Neural-network predictions for possibly hypothetical materials

Sn-Hf-Ga-O glass (cation ratio Sn:Hf:Ga = 69:21:10) by ML-r2SCAN+rVV10 (remark: a learned potential made the glass) -> formation energy -2.2 eV atom⁻¹
Sn-Zn-Mg-Hf-O glass (cation ratio Sn:Zn:Mg:Hf = 53:24:16:7) by ML-r2SCAN+rVV10 (remark: a learned potential made the glass) -> formation energy -2.0 eV atom⁻¹
amorphous Zr72Nb23Si5 oxide by ML-r2SCAN+rVV10 (remark: a learned potential made the glass) -> formation energy -3.4 eV atom⁻¹
Hf₃₀.₄Al₆.₃Si₂.₈O₃₀.₃N₃₀.₃ glass by ML-r2SCAN+rVV10 (remark: a learned potential made the glass) -> formation energy -2.6 eV atom⁻¹
amorphous Co74Ta19W7 by ML-r²SCAN (remark: a learned potential made the glass) -> formation energy 0.1 eV atom⁻¹
Sn-Ga-Zn-O glass (cation ratio Sn:Ga:Zn = 64:21:15) by ML-r2SCAN+rVV10 (remark: a learned potential made the glass) -> formation energy -1.8 eV atom⁻¹
W-Al-Si-O glass (cation ratio W:Al:Si = 56:27:17) by ML-r2SCAN+rVV10 (remark: a learned potential made the glass) -> formation energy -2.5 eV atom⁻¹
glassy Si$_{0.74}$Ca$_{0.26}$O$_{0.49}$N$_{0.834}$ by ML-r2SCAN+rVV10 (remark: a learned potential made the glass) -> formation energy -1.9 eV atom⁻¹
titanium-nickel-nitrogen glass (41 at.% Ti, 40 at.% Ni and 19 at.% N) by ML-r²SCAN (remark: a learned potential made the glass) -> formation energy -0.7 eV atom⁻¹
iron-cobalt-molybdenum-titanium glass (32 at.% Fe, 28 at.% Co, 24 at.% Mo and 16 at.% Ti) by ML-r²SCAN (remark: a learned potential made the glass) -> formation energy 0.1 eV atom⁻¹
amorphous In45Sn43Hf12 oxide by ML-r2SCAN+rVV10 (remark: a learned potential made the glass) -> formation energy -2.0 eV atom⁻¹
iron-yttrium-boron glass (73 at.% Fe, 16 at.% Y and 11 at.% B) by ML-r²SCAN (remark: a learned potential made the glass) -> formation energy 0.1 eV atom⁻¹
Si-P-Al-O glass (cation ratio Si:P:Al = 50:37:13) by ML-r2SCAN+rVV10 (remark: a learned potential made the glass) -> formation energy -2.7 eV atom⁻¹
amorphous Ta84Al10Si6 by ML-r²SCAN (remark: a learned potential made the glass) -> formation energy 0.0 eV atom⁻¹
arsenic-phosphorus glass (14 at.% As and 86 at.% P) by ML-r2SCAN+rVV10 (remark: a learned potential made the glass) -> formation energy 0.1 eV atom⁻¹
cobalt-chromium-silicon-boron glass (74 at.% Co, 8 at.% Cr, 6 at.% Si and 12 at.% B) by ML-r²SCAN (remark: a learned potential made the glass) -> formation energy 0.1 eV atom⁻¹